* CsNdS2 [R-3m], (10-11) surface: ML-r2SCAN+rVV10 scalar surface stress ½ Tr f (positive if tensile) 0.3 N/m
* MoSe12 [Im-3], (100) surface: ML-r2SCAN meta-GGA scalar surface stress ½ Tr f (positive if tensile) 0.1 N/m
* Y4FeSn(001) [C2/c]: ML-r2SCAN meta-GGA scalar surface stress ½ Tr f (positive if tensile) 0.5 N/m
* SmCu4Si4(110) [P42/n]: ML-r2SCAN meta-GGA scalar surface stress ½ Tr f (positive if tensile) 0.6 N/m
* La8Hf2Ti6Sb2O33(010) [P-1]: ML-r2SCAN meta-GGA scalar surface stress ½ Tr f (positive if tensile) 1.1 N/m
* YB2C2(001) [Pbam]: ML-r2SCAN meta-GGA scalar surface stress ½ Tr f (positive if tensile) 1.0 N/m
* LaPt2Sb2(100) [P21/m]: ML-r2SCAN meta-GGA scalar surface stress ½ Tr f (positive if tensile) 1.9 N/m
* NaAlF4(010) [Cmcm]: ML-r2SCAN meta-GGA scalar surface stress ½ Tr f (positive if tensile) 0.1 N/m
* HfOsC(10-10) [P-62m]: ML-r2SCAN meta-GGA scalar surface stress ½ Tr f (positive if tensile) 3.0 N/m
* LaCuIn5(100) [P4/mmm]: ML-r2SCAN meta-GGA scalar surface stress ½ Tr f (positive if tensile) 1.3 N/m
* MnSi4Te2(0001) [P-3m1]: ML-r2SCAN+rVV10 scalar surface stress ½ Tr f (positive if tensile) 0.1 N/m
* Ti2Te(010) [Pnnm]: ML-r2SCAN meta-GGA scalar surface stress ½ Tr f (positive if tensile) 1.1 N/m
* ScBi [Fm-3m], (111) surface: ML-r2SCAN+rVV10 scalar surface stress ½ Tr f (positive if tensile) -0.3 N/m
* Ir2GaSn(011) [P21/m]: ML-r2SCAN meta-GGA scalar surface stress ½ Tr f (positive if tensile) 1.4 N/m
* Cu2Pt [I4/mmm], (001) surface: ML-r2SCAN+rVV10 scalar surface stress ½ Tr f (positive if tensile) 1.5 N/m
* Ba2GdCl7(001) [P21/c]: ML-r2SCAN+rVV10 scalar surface stress ½ Tr f (positive if tensile) 0.4 N/m
* La6HfCr6SeO12(10-12) [P-31c]: ML-r2SCAN meta-GGA scalar surface stress ½ Tr f (positive if tensile) 0.8 N/m
* NiBi3(0001) [P63/mmc]: ML-r2SCAN meta-GGA scalar surface stress ½ Tr f (positive if tensile) 0.7 N/m
* Ba3SiO5(100) [I4/mcm]: ML-r2SCAN meta-GGA scalar surface stress ½ Tr f (positive if tensile) 0.5 N/m
* Ag2InBO4(100) [I-4]: ML-r2SCAN meta-GGA scalar surface stress ½ Tr f (positive if tensile) 1.1 N/m
* Sc11Ge10 [I4/mmm], (112) surface: ML-r2SCAN meta-GGA scalar surface stress ½ Tr f (positive if tensile) 1.4 N/m
* K3AlF6 [P1], (100) surface: ML-r2SCAN meta-GGA scalar surface stress ½ Tr f (positive if tensile) 0.2 N/m
* YbGaTa(20-21) [P63/mmc]: ML-r2SCAN meta-GGA scalar surface stress ½ Tr f (positive if tensile) 1.3 N/m
* MgHg2F6(131) [C2/c]: ML-r2SCAN meta-GGA scalar surface stress ½ Tr f (positive if tensile) 0.9 N/m